Machine-learning estimates, not calculations

ferroelectric orthorhombic HfO2, Mo on Hf's site next to a vacancy of Hf | ML-HSE06 (remark: shallow levels aren't counted) | thermodynamic charge transition level (-7/-8) from the valence band: 5.73 eV
bixbyite In2O3, complex of Zn at an In site and a C interstitial | ML-predicted HSE06 (remark: shallow levels aren't counted) | location of ε(+3/+1) above the valence band edge: 2.34 eV
zinc-blende ZnS (F-43m), Mg at a Zn site next to a S vacancy | ML-estimated HSE06 (remark: shallow levels aren't counted) | transition level for 0/-1 relative to the VBM: 3.04 eV
rutile TiO2, extra Na atom between lattice sites as a nearest neighbour of the Co_i defect | ML-HSE06 (remark: shallow levels aren't counted) | transition level above valence band (+3/+2): 2.23 eV
InGaZnO4 (P2/m), complex of Mn replacing a Zn atom and interstitial Mn, an ordered alloy | ML-predicted HSE06 (remark: shallow levels aren't counted) | location of ε(+3/+2) above the valence band edge: 0.69 eV
silicon, Au replacing a Si atom next to Zn at a Si site | surrogate HSE06 (remark: shallow levels aren't counted) | location of ε(+1/0) above the valence band edge: 0.14 eV
β-Si3N4, Be at a Si site paired with a H atom at an interstitial site | estimated HSE06 (remark: shallow levels aren't counted) | -1/-3 charge-state transition energy above the VBM: 5.03 eV
wurtzite GaN, nearest-neighbor pair of W on the Ga site and Sn in place of one Ga atom | ML-predicted HSE06 (remark: shallow levels aren't counted) | +3/+2 level relative to the VBM: 1.38 eV
cubic CaF2, Ge_Ca-V_Ca pair | surrogate HSE06 (remark: shallow levels aren't counted) | ε(0/-2) referenced to the valence band edge: 5.54 eV
rutile GeO2, complex of Ga on the Ge site and Hf substituting for Ge | ML-HSE06 (remark: shallow levels aren't counted) | 0/-1 level relative to the VBM: 0.3 eV
monoclinic ZrO2, C_i-Cr_i pair | ML-predicted HSE06 (remark: shallow levels aren't counted) | +7/+6 thermodynamic level (from VBM): 1.17 eV
rhombohedral LaAlO3, nearest-neighbor pair of rhenium substituting for lanthanum and substitutional indium on the aluminum sublattice | ML-HSE06 (remark: shallow levels aren't counted) | +2/+1 level relative to the VBM: 2.51 eV